Estimates for ideal, clean interfaces

ML-r2SCAN+rVV10 gives Pm-3n Nb3Ge(100) on Cmcm CaTi2O4(001) a work of separation of 2.3 J/m^2.